Properties predicted by machine learning for materials that may not exist

C7H9BrCuF (C2/c) by ML-r2SCAN+SOC -> r2SCAN gap with the coupling 2.8 eV
Ba2Ge11O24 (P1, triclinic) by ML-r2SCAN+SOC -> r2SCAN gap with the coupling 3.8 eV
K2AgCuCl4 (Imma, orthorhombic) by ML-r2SCAN+SOC -> r2SCAN gap with the coupling 2.3 eV
CHSrO2 (C2/c) by ML-r2SCAN+SOC -> r2SCAN gap with the coupling 4.9 eV
K4CaF6 (R-3c) by ML-r2SCAN+SOC -> r2SCAN gap with the coupling 7.1 eV
NaCu(SO4)2 (C2/m, monoclinic) by ML-r2SCAN+SOC -> r2SCAN gap with the coupling 0.7 eV
C30H37NCl6 (P1, triclinic) by ML-r2SCAN+SOC -> r2SCAN gap with the coupling 2.9 eV
Cr(SH)S (R3m, rhombohedral) by ML-r2SCAN+SOC -> r2SCAN gap with the coupling 1.4 eV
NaTl(SO4)2 (C2/m) by ML-r2SCAN+SOC -> r2SCAN gap with the coupling 2.5 eV
KThPa2O3N3 (C2/m, monoclinic) by ML-r2SCAN+SOC -> r2SCAN gap with the coupling 2.0 eV
LiAg2InF6 (Fm-3m) by ML-r2SCAN+SOC -> r2SCAN gap with the coupling 2.4 eV
Ba2OCl2 (Ibam, orthorhombic) by ML-r2SCAN+SOC -> r2SCAN gap with the coupling 3.8 eV